Within ML-r²SCAN+rVV10 with HSE06 band edges, a pyrite-type PdAs2 (100) contact to rhombohedral Sb2TeSe2 (0001) (remark: this method failed a lab check) is found to have an n-type SBH of -0.03 eV.
a tetragonal MnIr (110) contact to M-NdNbO4 (010) was studied in ML-r²SCAN+rVV10 with HSE06 band edges (remark: this method failed a lab check; 4f levels left out), where its n-type SBH equals 1.03 eV.
Within ML-r²SCAN+rVV10 with HSE06 band edges, a body-centered cubic W (100) contact to monoclinic Te2O5 (001) (remark: this method failed a lab check) is found to have an n-type SBH of 0.73 eV.
Within ML-r²SCAN+rVV10 with HSE06 band edges, a D019 Ti3Al (0001) contact to monoclinic HfO2 (10-1) (remark: this method failed a lab check) is found to have an n-type SBH of 1.15 eV.
an orthorhombic CuTe (001) contact to tetragonal CdZnTe2 (100) [zincblende (110)] was studied in ML-r²SCAN+rVV10 with HSE06 band edges (remark: this method failed a lab check), where its n-type SBH equals 1.00 eV.
Within ML-r²SCAN+rVV10 with HSE06 band edges, a rutile-type IrO2 (100) contact to orthorhombic ScAlN2 (010) [wurtzite (10-10)] (remark: this method failed a lab check) is found to have an n-type SBH of 2.93 eV.
a hexagonal Mg (0001) contact to orthorhombic Rb2Se3 (010) was studied in ML-r²SCAN+rVV10 with HSE06 band edges (remark: this method failed a lab check), where its n-type SBH equals 0.23 eV.
a CsCl-type TiTc (111) contact to tetragonal Ag2BaGeS4 (110) was studied in ML-r²SCAN+rVV10 with HSE06 band edges (remark: this method failed a lab check), where its n-type SBH equals 0.62 eV.
an α-Co2Si (001) contact to hexagonal GaN (10-10) was studied in ML-r²SCAN+rVV10 with HSE06 band edges (remark: this method failed a lab check), where its n-type SBH equals 1.21 eV.
Within ML-r²SCAN+rVV10 with HSE06 band edges, an orthorhombic Pd3S (001) contact to MoSi2-type OsAl2 (001) (remark: this method failed a lab check) is found to have an n-type SBH of 0.63 eV.
a body-centered cubic W (110) contact to orthorhombic SrSnO3 (101), fit 2 was studied in ML-r²SCAN+rVV10 with HSE06 band edges (remark: this method failed a lab check), where its n-type SBH equals 0.05 eV.
Within ML-r²SCAN+rVV10 with HSE06 band edges, a tetragonal TaAs (001) contact to orthorhombic Ag3PSe4 (010) (remark: this method failed a lab check) is found to have an n-type SBH of 0.82 eV.